These calculated values have been blurred a little, so none is exact

Within approximate HSE06, a nearest-neighbor pair of substitutional Si on the C sublattice and a Be atom occupying a C site in diamond (C) is found to have a E(0/-1) − E_VBM of 3.75 eV. A vacancy left by a missing Ga atom immediately neighbouring a vacancy left by a missing O atom in β-Ga2O3 was studied in approximate HSE06 (remark: a lower state of v_Ga–v_O(+2) may be missing; v_Ga–v_O can rearrange into a lower defect), where its +2/0 thermodynamic level (from VBM) equals 1.25 eV. Within approximate HSE06, the nearest-neighbour pair of H at an interstitial site and Pd occupying one Si site in diamond cubic Si is found to have a position of the 0/-1 level above the VBM of 0.97 eV. Within approximate HSE06, fluorine replacing an oxygen atom next to tin on the indium site in InGaZnO4 in P2/m (an ordered alloy) (remark: at or just beyond a band edge in HSE06) is found to have a transition level above valence band (+2/0) of 3.47 eV. Within approximate HSE06, substitutional Ti on the W sublattice in bulk 2H-WS2 is found to have a -1/-2 thermodynamic level (from VBM) of 0.39 eV. Within approximate HSE06, the nearest-neighbour pair of a single N interstitial and the H_i defect in 4H-SiC is found to have a transition level above valence band (+1/0) of 1.03 eV. F on O's site next to Zr on Al's site in sapphire (Al2O3) was studied in approximate HSE06, where its +2/+1 level, VBM-referenced equals 5.54 eV. Within approximate HSE06, a complex of a Li_Be substitution and Li at a Be site in wurtzite BeO is found to have a position of the -1/-2 level above the VBM of 2.1 eV. Within approximate HSE06, the Ta_Zr-Y_Zr complex in monoclinic ZrO2 is found to have a +1/0 charge-state transition energy above the VBM of 0.21 eV. Aluminum at a hafnium site next to substitutional aluminum on the hafnium sublattice in HfO2 in Pca21 was studied in approximate HSE06 (remark: the host may rearrange around Al_Hf–Al_Hf(0)), where its transition level above valence band (0/-2) equals 2.52 eV.